Properties predicted by machine learning for possibly hypothetical materials:

When Co3Rh3SiAs2 (space group P-62m) is calculated with ML-DFT-r2SCAN, the resistivity–mean free path product along the best axis is 25 ×10⁻¹⁶ Ω m².
When Ru2HfGa (space group I4/mmm) is calculated with ML-DFT-r2SCAN, the resistivity–mean free path product along the best axis is 10 ×10⁻¹⁶ Ω m².